Surrogate-model predictions

crystal  system  theory  binding energy of the complex formed via Al_Si(-1) + Mg_Ge(-2) → Al_Si–Mg_Ge(-3) [eV]
SiGe, ordered as zinc blende (the real alloy is random)  Al_Si substitution paired with Mg substituting for Ge  ML-HSE06  -1.06